Machine-learning estimates, not calculations

[ML-predicted r²SCAN+rVV10] MoSi2(101)/Cu3Al(001) junction: separation work = 3 J/m^2
[ML-predicted r²SCAN+rVV10] Pb(111) on ζ-Fe2N-structured V2C(110) (remark: this method has passed no lab check, and failed one on pairs that react): ideal work of separation (W_sep) = 2.2 J/m^2
[ML-predicted r²SCAN+rVV10] Nb3Te(100)/Nb3Ge(100) junction: separation work = 4.8 J/m^2
[ML-predicted r²SCAN+rVV10] Cu(100)/Ti8Se3(20-1) junction: separation work = 3.5 J/m^2
[ML-predicted r²SCAN+rVV10] Fe3Al(110)/Pt2Si(101) junction: separation work = 3.3 J/m^2
[ML-predicted r²SCAN+rVV10] Pnma ZrGe(010) on P-3m1 HfTe2(0001): separation work = 1 J/m^2
[ML-predicted r²SCAN+rVV10] BiO2(100)/CaNb2O6(100) junction: separation work = 2.1 J/m^2
[ML-predicted r²SCAN+rVV10] I4/mmm ZrH2(112) on I4/mmm Gd2BiO2(001): separation work = 1.7 J/m^2